Estimates, from a fitted model

The ML-estimated band gap of Cs2NaYbCl6 is close to 3.35 eV.

One useful number: H2 Hg3 I8 O1 Rb2 has an ML-estimated average volume per atom of 34.9 Å³ per atom.

Right, the ML-estimated bulk modulus K of Ca5 O19 Pb1 Si6 is 100 GPa.

CrAs2 sample notes — ML-estimated total thermal conductivity should be 3.21 W/(m K).

In contrast, P4/mmm Tl0.69Cu4.31Ba2Ca3O11 has an ML-estimated average volume per atom of 13.46 Å³.

Key facts about platinum(II) bromide
• ML-estimated stiffness coefficient C12: 19.6 GPa

The ML-estimated low-frequency dielectric constant associated with La1 O6 Sr2 Ta1 is 28.

Quick answer: GaAs0.02P0.98 has a room-temperature ML-estimated band gap of 1.73 eV.

Mn3Cu0.8Pd0.2N0.92 (ML-estimated Debye temperature: 430 K)

As2 Au1 Tb1 has an ML-estimated Debye θ of 288 K.

Cs2 P2 Rb1 S8 Tb1 displays an ML-estimated elastic constant C11 of 38 GPa.

At room temperature, Cl1 K1 Na2 S3 has an ML-estimated band gap energy of 3.6 eV.

// Br12 Ir3 Nd1: ML-estimated volume per atom is 28.7 Å³

fwiw the ML-estimated volume modulus of Ce2 In8 Ni1 is 71 gigapascals

Recall: the ML-estimated rigidity of Ga0.4Mg2.6O4 is 83 gigapascals.

Take the ML-estimated high-frequency dielectric constant of LaGa0.02Al0.98O3 to be 4.49.